# Predictions of a model fitted to DFT for known or invented materials (not calculations)

[ML-DFT-r2SCAN] a-Co-B-C (13 at.% B and 8 at.% C, balance Co) (remark: a learned potential made the glass): volumetric mass density = 8.4 g/cm3
[ML-r²SCAN+rVV10] amorphous Zn59Si25Nb8Ge8 oxide (remark: a learned potential made the glass): volumetric mass density = 4.5 g/cm3